Estimated by a model fitted to DFT

crystal  functional  remark  result
Cmcm TaB(010) on R-3m RbTmS2(10-11)  ML-r2SCAN+rVV10  this method failed a lab check: work of separation  work of separation (WoS) 1.52 J/m²
face-centered cubic Au(100)/tetragonal ZnF2(100) stack  ML-r2SCAN+rVV10  this method failed a lab check: work of separation  work of separation (WoS) 0.44 J/m²
P63/mmc Sr(0001) on C2/m TaSb2(001)  ML-r2SCAN+rVV10  -  work of separation (WoS) 2.14 J/m²
cubic YH2(111)/cubic Nb3Pt(111) stack  ML-r2SCAN+rVV10  -  work of separation (WoS) 2.71 J/m²
body-centered cubic Na(100)/TaN(11-20) [P-6m2] stack  ML-r2SCAN+rVV10  -  work of separation (WoS) 1.44 J/m²
cubic HfN(100)/hexagonal TaB2(10-11) stack  ML-r2SCAN+rVV10  -  work of separation (WoS) 2.27 J/m²
full-Heusler Co2FeAl(111)/body-centered cubic W(111) stack  ML-r2SCAN+rVV10  -  work of separation (WoS) 5.09 J/m²
cubic YMg(100)/tetragonal NbP(101) stack  ML-r2SCAN+rVV10  -  work of separation (WoS) 3.52 J/m²
orthorhombic Ca3VN3(100)/monoclinic TaON(100) stack  ML-r2SCAN+rVV10  -  work of separation (WoS) 1.4 J/m²
B1 HoS(100)/hexagonal YB2(11-20) stack  ML-r2SCAN+rVV10  -  work of separation (WoS) 1.81 J/m²
P-6m2 NbN(10-12) on Pm-3n V3Si(100)  ML-r2SCAN+rVV10  -  work of separation (WoS) 4.02 J/m²
Fddd TiSi2(010) on Cmce CoGe2(110)  ML-r2SCAN+rVV10  -  work of separation (WoS) 3.18 J/m²
Ta(110) in contact with TiSi-terminated Mn5Si3-structured Ti5Si3(10−11)  ML-r2SCAN+rVV10  this method has passed no lab check, and failed one on pairs that react  interfacial cleavage energy 4 J/m²
body-centered tetragonal Pa(110)/monoclinic CuAl(10-1) stack  ML-r2SCAN+rVV10  -  work of separation (WoS) 3.05 J/m²
Re(0001) on CaO(110) (rock salt structure)  ML-r2SCAN+rVV10  this method failed a lab check: a work of adhesion's change between two substrates  interfacial cleavage energy 1.65 J/m²
3C-Ag(110)/orthorhombic RuSb2(010) stack  ML-r2SCAN+rVV10  this method failed a lab check: work of separation  work of separation (WoS) 1.57 J/m²
D019 Ti3Al(10-10)/cubic MgAg(100) stack  ML-r2SCAN+rVV10  -  work of separation (WoS) 2.68 J/m²
cubic LaZn(110)/hexagonal GaS(0001) stack  ML-r2SCAN+rVV10  this method failed a lab check: work of separation  work of separation (WoS) 0.8 J/m²
β-TeO3(0001)/palmierite-type Sr3V2O8(0001) stack  ML-r2SCAN+rVV10  -  work of separation (WoS) 1.13 J/m²
rhombohedral InBO3(10-11)/trirutile-type Bi2MgO6(101) stack  ML-r2SCAN+rVV10  -  work of separation (WoS) 1.03 J/m²
Pm-3m TlCl(110) on P-4m2 Si3Ge(112) [diamond structure (110)]  ML-r2SCAN+rVV10  -  work of separation (WoS) 0.76 J/m²
hexagonal Nb2GaC(0001)/body-centered cubic W(100) stack  ML-r2SCAN+rVV10  -  work of separation (WoS) 5.31 J/m²
P63/mmc NiSb(10-10) on P63/mmc Co(0001)  ML-r2SCAN+rVV10  -  work of separation (WoS) 2.03 J/m²
trigonal ZrTe2(0001)/hexagonal LaCu2(10-11) stack  ML-r2SCAN+rVV10  -  work of separation (WoS) 1.19 J/m²